Machine-learning estimates, not calculations

surrogate r²SCAN+rVV10 predicts that the 413 MAX phase AlTi4N3(0001)/cubic KMnF3(111) interface (remark: this method failed a lab check: work of separation) has a work of separation of 2.48 J/m2.

surrogate r²SCAN+rVV10 predicts that the cubic NiMnSb(111)/hexagonal Sc2O2S(0001) interface (remark: this method failed a lab check: work of separation) has a work of separation of 1.38 J/m2.

surrogate r²SCAN+rVV10 gives the L12 VRh3(100)/L21 Co2FeSi(110) interface a work of separation of 5.04 J/m2.

surrogate r²SCAN+rVV10 gives the hexagonal MoSe2(0001)/trigonal CuScS2(11-20) interface a work of separation of 0.41 J/m2.

surrogate r²SCAN+rVV10 gives the orthorhombic AlInN2(110) [wurtzite (10-10)]/hexagonal WS2(0001) interface a work of separation of 0.66 J/m2.

surrogate r²SCAN+rVV10 predicts that the face-centered cubic Rh(100)/tetragonal Pt2Si(100) interface has a work of separation of 3.98 J/m2.

surrogate r²SCAN+rVV10 predicts that the full-Heusler Co2FeAl(110)/hexagonal NbN(10-12) interface has a work of separation of 3.9 J/m2.

surrogate r²SCAN+rVV10 gives the B1 LiF(100)/B3 BeTe(100) interface a work of separation of 0.73 J/m2.